Formula & Symmetry & Case & Functional & Remark & Result \\
\hline
cubic K2S(111) contacted by cubic Ag(110) & - & - & ML-r²SCAN+rVV10 with HSE06 band edges & this method failed a lab check & electron injection barrier 1.10 eV \\
β-(AlxGa1−x)2O3 (x = 0.25)/β-(AlxGa1−x)2O3 (x = 0.625) heterojunction, (010) orientation, at the in-plane lattice constant of β-In0.25Ga1.75O3 & - & - & an ML model of a dielectric-dependent hybrid + SOC & this method failed a lab check & conduction band offset of β-Al1.25Ga0.75O3 with respect to β-Al0.5Ga1.5O3 0.78 eV \\
NiMo2Si4O12 & No. 5 & - & ML-r²SCAN+U and HSE06 & - & electronic contribution to the dielectric constant 3.31 \\
Sc3Ni2PdGa3 & No. 189 & - & ML-r2SCAN meta-GGA & - & predicted energy band gap 0.00 eV \\
Ti4As3Au3S12 & No. 99 & - & ML-HSE06 hybrid DFT & - & predicted energy band gap 0.36 eV \\
Gd2P4W2O19 & No. 60 & - & ML-r2SCAN meta-GGA & - & ε∞ (r2SCAN) 2.94 \\
ScPSe4 & I41/amd & (118) surface & ML-r2SCAN meta-GGA & - & surface energy per unit area 0.18 J/m^2 \\
(110) CaBe2H6 surface & No. 15 & - & ML-r2SCAN meta-GGA & - & IP 6.64 eV \\
Y10HoB2Pt2C3 & No. 166 & - & ML-r2SCAN meta-GGA & 4f levels left out & predicted energy band gap 0.00 eV \\
(110) SrPd9Ti26 surface & No. 119 & - & ML-RPBE & - & DFT-RPBE OH adsorption energy -2.28 eV \\
BaTiO3/LaAlxSc1−xO3 (x = 0.25) heterojunction, (001) orientation, at the in-plane lattice constant of PbSnO3 & - & - & an ML model of a dielectric-dependent hybrid + SOC & this method failed a lab check & valence band offset of BaTiO3 with respect to LaAl0.25Sc0.75O3 0.34 eV \\
WNb5Mo2 & No. 139 & - & ML-r2SCAN meta-GGA & - & G 56 GPa \\
RuAl(110)/rutile-structured SnO2(110) & - & - & ML-r²SCAN+rVV10 with HSE06 band edges & - & electron injection barrier -0.24 eV \\
BaSbO2Cl & No. 63 & - & ML-r²SCANh & - & electronic contribution to the dielectric constant 3.66 \\
Ti3OS5 & No. 11 & carriers: electrons & ML-HSE06 with spin-orbit coupling where it matters, over all directions & - & effective mass of electrons 0.88 m_0 \\
AlAs1−xSbx (x = 0.75)/InxAl1−xSb (x = 0.3125) heterojunction, (110) orientation, at the in-plane lattice constant of GaSb & - & - & ML-HSE06 + SOC & this method failed a lab check & valence band offset of AlAs0.25Sb0.75 with respect to In0.3125Al0.6875Sb -0.38 eV \\
(110) Zr4Bi3 surface & No. 220 & - & ML-r2SCAN meta-GGA & - & E_vac − EF 3.64 eV \\
crystalline Al3Zr/amorphous Al2O3 gate stack & - & - & ML-r2SCAN meta-GGA & a learned potential made the glass; this method failed a lab check & Φm,eff 3.67 eV \\
PdHf2O5 & P-1 & - & ML-r²SCAN+U+rVV10 & - & enthalpy of formation -2.95 eV per atom \\
MgSe2O7 & C2/c & - & ML-r²SCAN+U+rVV10 & - & bulk modulus K 43.4 GPa \\
Li(110) on GeO2(0001) (quartz structure) & - & - & ML-r²SCAN+rVV10 with HSE06 band edges & - & electron injection barrier 0.34 eV \\
Zr4Sc9TiCu2N6 & No. 99 & - & ML-r2SCAN meta-GGA & - & bare plasma frequency ωpl 2.54 eV \\
Sr4Fe2Co2AsSeO6 & No. 6 & - & ML-r²SCAN and PBEsol+U & - & low-frequency dielectric constant 18.9 \\
Sr5ScAlZn2NiPt6 & No. 63 & - & ML-r2SCAN meta-GGA & - & predicted energy band gap 0.00 eV \\
Mg9HfV3O14 & Pm & - & ML-r²SCAN+U & - & G 114 GPa \\
TaMo7Sc16 & No. 139 & - & ML-r2SCAN meta-GGA & - & enthalpy of formation 0.05 eV per atom \\
Zn & Fm-3m & dilute Y solute & ML-r2SCAN meta-GGA & - & impurity solution energy relative to its pure element -0.67 eV \\
Au(100)/monolayer WSSe (Se side down) junction & - & - & ML-r²SCAN+rVV10 & - & energy per unit area to separate the interface into unrelaxed slabs 0.67 J/m^2 \\
palladium(IV) oxide & No. 166 & - & ML-HSE06+D3 & - & low-frequency dielectric constant 10.3 \\
RbNaSr2Al2F12 & P-31c & - & ML-r2SCAN meta-GGA & - & hole effective mass 30.0 m_0 \\
silicon germanium sodium titanium oxide glass (Ge/(Si+Ge+Na+Ti) = 0.34, Na/(Si+Ge+Na+Ti) = 0.18, Ti/(Si+Ge+Na+Ti) = 0.05) & - & - & ML-r²SCAN with HSE06's shift & a learned potential made the glass; this method failed a lab check & predicted Tauc optical gap 5.05 eV \\
Ag3CdI3 & C2/m & temperature: 300 & ML-r²SCAN+rVV10 & - & lattice contribution to the thermal conductivity at 300 K (directional average, single isotope per element, r2SCAN + BTE) 0.275 W/(m K) \\